Estimated by a model fitted to DFT

Fe4N (110) on top of GdGaO3 (100)
functional: ML-estimated r²SCAN+rVV10
remark: this method failed a lab check: work of separation
work of separation: 2.31 J/m2

HfB2 (10-11) on top of TaAs2 (10-1)
functional: ML-estimated r²SCAN+rVV10
work of separation: 1.97 J/m2

Ti3Al (10-10) on top of Cu (100)
functional: ML-estimated r²SCAN+rVV10
work of separation: 3.5 J/m2

Cmcm TlI(010) on P4mm PbTiO3(100)
functional: ML-estimated r²SCAN+rVV10
work of separation: 0.47 J/m2

Pa-3 CuS2(100) on Fd-3m MgAl2O4(100)
functional: ML-estimated r²SCAN+rVV10
remark: this method failed a lab check: work of separation
work of separation: 0.96 J/m2

TiN (001) bonded to Ca-terminated CaTiO3 (010)
functional: ML-estimated r²SCAN+rVV10
remark: this method failed a lab check: a work of adhesion's change between two substrates
work of separation: 0.95 J/m2

SmRh (100) on top of ZnTe (100)
functional: ML-estimated r²SCAN+rVV10
remark: this method failed a lab check: work of separation
work of separation: 2.04 J/m2

VB (010) on top of LaCuOSe (100)
functional: ML-estimated r²SCAN+rVV10
remark: this method failed a lab check: work of separation
work of separation: 2.11 J/m2

Cd (0001) on top of AlB2-type YSi2 (11-20)
functional: ML-estimated r²SCAN+rVV10
work of separation: 1.02 J/m2

Sc2C (0001) on top of AlB2 (0001)
functional: ML-estimated r²SCAN+rVV10
work of separation: 4.25 J/m2

Zr (0001) bonded to KBr (110)
functional: ML-estimated r²SCAN+rVV10
remark: this method failed a lab check: a work of adhesion's change between two substrates
work of separation: 0.73 J/m2

Pm-3m RuAl(110) on R-3m Tl2O(0001)
functional: ML-estimated r²SCAN+rVV10
remark: this method failed a lab check: work of separation
work of separation: 1.49 J/m2

Pbam Y4C5(010) on Pnma YCuS2(100)
functional: ML-estimated r²SCAN+rVV10
remark: this method failed a lab check: work of separation
work of separation: 1.36 J/m2

Pm-3m NbRh3(100) on P63/mmc Be(10-10)
functional: ML-estimated r²SCAN+rVV10
work of separation: 4.81 J/m2

Fe (110) bonded to RuO2 (100)
functional: ML-estimated r²SCAN+rVV10
remark: this method has passed no lab check, and failed one on pairs that react
work of separation: 3.78 J/m2

Pt2Si (100) on top of hexagonal NbN (10-11)
functional: ML-estimated r²SCAN+rVV10
work of separation: 3.52 J/m2